Neural-network predictions for known or invented materials (not simulated directly):

compound, space group, functional, result
cubic Bi7Sn, "Fm-3m, no. 225", ML-r2SCAN, plasma energy 7.00 eV
orthorhombic YAu2, "Cmmm, no. 65", ML-r2SCAN, Drude plasma frequency calculated with r2SCAN 4.80 eV
monoclinic Y5Fe, "C2/m, no. 12", ML-r2SCAN, plasma energy 1.79 eV
Mg3Zr4N7, R3, ML-r2SCAN, Drude plasma frequency calculated with r2SCAN 3.22 eV
trigonal SnZrBiP, "P-3m1, no. 164", ML-r2SCAN, plasma energy 3.62 eV
orthorhombic Ti4BN3, "Cmcm, no. 63", ML-r2SCAN, plasma energy 3.73 eV
SrIrAl, Pnma, ML-r2SCAN, plasma energy 3.65 eV
hexagonal Sc2NiP2, "P63/mmc, no. 194", ML-r2SCAN+rVV10, plasma energy 2.58 eV
Mg4Mn3Zn2Pt3, Cmmm, ML-r2SCAN, plasma energy 3.50 eV
hexagonal CaMgAu, "P-62m, no. 189", ML-r2SCAN, plasma energy 4.42 eV
orthorhombic Ga7Co4As6Pd2, "Pbca, no. 61", ML-r2SCAN, plasma energy 2.24 eV
tetragonal HfZr2Ag2, "P4/mbm, no. 127", ML-r2SCAN, plasma energy 2.72 eV
tetragonal SrMgSn3, "I4mm, no. 107", ML-r2SCAN, plasma energy 5.60 eV
tetragonal NiPdPt6, "P4/mmm, no. 123", "ML-r2SCAN+rVV10, from the Fermi surface", mean intraband plasma frequency 6.21 eV
monoclinic Ca3Ag4Si3, "C2/m, no. 12", ML-r2SCAN, plasma energy 3.52 eV
orthorhombic Ca4NiGa, "Fmmm, no. 69", ML-r2SCAN, plasma energy 3.02 eV
monoclinic YPd8In2, "C2/m, no. 12", ML-r2SCAN, plasma energy 4.12 eV
rhombohedral BaY3Mg8, "R3m, no. 160", ML-r2SCAN, plasma energy 2.89 eV
monoclinic Zr4Ni7Cu, "C2/m, no. 12", ML-r2SCAN, plasma energy 2.89 eV
rhombohedral Mg4As3, "R-3m, no. 166", "ML-r2SCAN+rVV10, from the Fermi surface", mean intraband plasma frequency 2.57 eV
tetragonal Mg2AgGa9, "P4/mmm, no. 123", ML-r2SCAN, plasma energy 8.37 eV
tetragonal In2Mn5B2C, "P4/mbm, no. 127", ML-r2SCAN, plasma energy 2.71 eV
orthorhombic Y2GaSi3, "Imm2, no. 44", "ML-r2SCAN, from the Fermi surface", mean intraband plasma frequency 4.65 eV
monoclinic Ca5Pt2Zn5, "C2/m, no. 12", ML-r2SCAN, plasma energy 3.88 eV